# Learned estimates of DFT results (not first-principles results)

Cu3MoS6 (P21/c) / ML-HSE06 / optical dielectric constant 10
ScZnKO₃ (Cc, monoclinic) / ML-r2SCAN / r2SCAN-calculated ε_inf 3.5
Mn₃LiFr₂F₁₂ (R3̄, rhombohedral) / ML-HSE06 / optical dielectric constant 2.4
PuCs₂Cl₆ (P1̄, triclinic) / ML-r2SCAN+rVV10 and HSE06 / optical dielectric constant 2.9
Ba2TiGe2O8 (P4bm) / ML-r2SCAN / optical dielectric constant 3.3
SrLi₂GeS₄ (I4̄2m, tetragonal) / ML-r2SCAN / optical dielectric constant 4.6
HgSn2Si2O7 (P-1) / ML-HSE06 / optical dielectric constant 3.8
Ga₄In₉Al₄As₁₆P (Cmce, orthorhombic) / ML-r2SCAN / r2SCAN-calculated ε_inf 11
Al₄CdAs₄Se (R3m, rhombohedral) / ML-r2SCAN / r2SCAN-calculated ε_inf 7.9
Ga₂FeN₃ (Cmc2₁, orthorhombic) / ML-r2SCAN / optical dielectric constant 7.4
CoB₂S₄O₁₆ (P2₁/c, monoclinic) / ML-HSE06 / optical dielectric constant 2.4
ZnLu2O4 (Pnma) / ML-r2SCAN / optical dielectric constant 3.8
Cr₄Bi₃YO₁₂ (Pm, monoclinic) / ML-r2SCAN+U and HSE06 / optical dielectric constant 5.8
WO₂Br₂ (Cc, monoclinic) / ML-r2SCAN and r2SCAN+rVV10 / optical dielectric constant 5.5
BiRbO₂ (Immm, orthorhombic) / ML-HSE06, on the structure from r2SCANh / high-frequency dielectric constant (HSE06) 3.6
Al₄LuSr₂BO₁₁ (P2, monoclinic) / ML-r2SCAN / optical dielectric constant 2.9